ML estimates for materials that may not exist.

ML-r2SCAN meta-GGA run on Ag(Se) alloy at 900 K finished: Gibbs free energy of grain boundary segregation = -0.30 eV
ML-r2SCAN+rVV10 on a learned potential's paths run on CdTe in F-43m, Te interstitial migration, path: the easiest finished: barrier height for migration = 0.10 eV
ML-r2SCAN+D3 run on glassy GeSiSe (atomic ratio Ge:Si:Se = 22:6:72) (remark: a learned potential made the glass) finished: E_form = -0.19 eV atom⁻¹
ML-r2SCAN+rVV10 with HSE06 band edges run on monolayer BiOCl on Pt3Sn(111) (remark: this method failed a lab check) finished: n-SBH = 0.28 eV
ML-r2SCAN meta-GGA run on amorphous Al74Ge26 oxide (remark: a learned potential made the glass) finished: estimated bandgap energy with band tails included = 3.81 eV
ML-r2SCAN meta-GGA run on CaC2O4 in C2/m, (001) face finished: γ_surf = 0.23 J/m²
ML-r2SCAN with HSE06 band edges run on AuPb2 on β-Ga2O3(001) (remark: this method failed a lab check) finished: n-SBH = 0.81 eV
ML-r2SCAN meta-GGA run on Sr3O(CO4) in Pnma, (121) face finished: γ_surf = 0.79 J/m²
ML-r2SCAN meta-GGA run on MnGe in C2/m finished: plasma frequency ωp = 2.69 eV
ML-r2SCAN meta-GGA run on LaGaAl2 in Cmcm finished: resistivity ρ at 300 K = 28.9 μΩ-cm
ML-r2SCAN meta-GGA run on Mg2NbIn in P42/mmc finished: estimated energy band gap = 0.00 eV
ML-r2SCAN meta-GGA run on Nb5Be4Pd in P4/mmm finished: plasma frequency ωp = 4.89 eV
ML-r2SCAN+rVV10 run on Pb(001)/MoO2(100) stack (remark: this method failed a lab check) finished: separation work = 0.68 J/m²
ML-RPBE run on BaAu in P63/mmc, (0001) face finished: N adsorption energy (RPBE) = 0.56 eV
ML-B3LYP run on Sc2SnS4 in Pnma finished: formation enthalpy = -1.67 eV atom⁻¹
ML-r2SCAN+rVV10, averaged at 300 K run on NaSbO3 in R-3 finished: average hole effective mass = 9.2 m₀
an ML model of a learned potential run on glassy GaGeSbPSe (atomic ratio Ga:Ge:Sb:P:Se = 20:5:17:25:33) finished: density ρ = 4.68 g/cm^3
ML-r2SCAN meta-GGA run on a-ZrFeCuW (atomic ratio Zr:Fe:Cu:W = 76:13:8:3) (remark: a learned potential made the glass) finished: density ρ = 7.08 g/cm^3
ML-r2SCAN+rVV10 run on glassy GaGeTeSe (atomic ratio Ga:Ge:Te:Se = 15:17:30:38) (remark: a learned potential made the glass) finished: density ρ = 4.94 g/cm^3
ML-r2SCAN meta-GGA run on a-SiO2 covered by W3Al (remark: a learned potential made the glass; this method failed a lab check) finished: effective work function = 4.09 eV
ML-r2SCAN+rVV10 run on Ni3CuSb3 in Cc finished: formation enthalpy = -0.15 eV atom⁻¹
ML-r2SCAN+rVV10 run on Tl(0001)/Mg2SiO4(100) stack (remark: this method failed a lab check) finished: separation work = 0.59 J/m²
ML-r2SCAN+rVV10 run on LaSc5BiTe5 in C2/m finished: elastic shear modulus = 34.2 GPa
ML-r2SCAN+rVV10 run on hexagonal Pr(0001) on a cubic MgAg(110) substrate (remark: this method failed a lab check) finished: ideal work of separation (W_sep) = 1.99 J/m²
ML-r2SCAN+rVV10 with HSE06 band edges run on half-Heusler YNiSb(110)/tetragonal CuBSe2(110) interface finished: valence-band offset (YNiSb minus CuBSe2) = 0.74 eV
ML-PBEsol with spin–orbit coupling run on HfV2 in I4122 finished: resistivity ρ at 300 K = 174 μΩ-cm
ML-r2SCAN+rVV10 with HSE06 band edges run on Cmcm CaAg(001) on Ia-3 Dy2O3(110) (remark: this method failed a lab check; 4f levels left out) finished: n-SBH = 1.09 eV
ML-r2SCAN meta-GGA run on EuSi2/InAlAs2(110) Schottky junction finished: γ_int = -0.10 J/m²
ML-r2SCAN meta-GGA run on BiGaO3 in R-3c finished: hole effective mass mp* = 1.56 m₀
ML-HSE06 hybrid DFT run on amorphous La57Si43 oxide (remark: a learned potential made the glass) finished: estimated bandgap energy with band tails included = 5.60 eV
ML-r2SCAN meta-GGA run on Sc3Ru3BGe2 in P-62m finished: bulk modulus B0 = 169 GPa
ML-HSEsol run on CdAlSbTe in Pmn21 finished: electronic part of the relative permittivity (εel) = 8.6